Approximate values from a learned model (not calculations)

a-Zr$_{0.51}$La$_{0.49}$O$_{1.233}$N$_{0.348}$
functional: ML-r²SCAN
remark: a learned potential made the glass
static relative permittivity: 26.4

amorphous 58.2SiO$_2$–22.7Al$_2$O$_3$–19.1B$_2$O$_3$ (mol%)
functional: ML-r²SCAN
remark: a learned potential made the glass
static relative permittivity: 4.65

a-Si$_{29}$In$_{17}$Se$_{47}$Te$_7$
functional: ML-r²SCAN
remark: a learned potential made the glass
static relative permittivity: 12.3

amorphous 58.7HfO$_2$–25Al$_2$O$_3$–16.2SiO$_2$ (mol%)
functional: ML-r²SCAN
remark: a learned potential made the glass
static relative permittivity: 12.6

amorphous 53.2La$_2$O$_3$–30.3Ta$_2$O$_5$–16.5HfO$_2$ (mol%)
functional: ML-r²SCAN
remark: a learned potential made the glass
static relative permittivity: 22.3

a-Ca$_{0.43}$Si$_{0.31}$B$_{0.26}$O$_{1.254}$N$_{0.124}$
functional: ML-r²SCAN
remark: a learned potential made the glass
static relative permittivity: 8.5

amorphous Zn60Ni21Al13Ge6 oxide
functional: ML-r²SCAN
remark: a learned potential made the glass
static relative permittivity: 11.7

amorphous 38.9Ta$_2$O$_5$–47.3TiO$_2$–8.4Al$_2$O$_3$–5.3Nb$_2$O$_5$ (mol%)
functional: ML-r²SCAN
remark: a learned potential made the glass
static relative permittivity: 19.8